Estimated by a model fitted to DFT

Task: estimate the surrogate HSE06 result for the 1NN complex of a single Bi atom replacing Si with a single Mn interstitial in 4H-SiC.
Answer: association energy for Bi_Si(-1) + Mn_i(0) → Bi_Si–Mn_i(-1) 0.59 eV

Q: What does estimated HSE06 give for a nearest-neighbor pair of F on the O site and C replacing an O atom in θ-Al2O3?
A: The binding energy evaluated at mid-gap is 0.48 eV.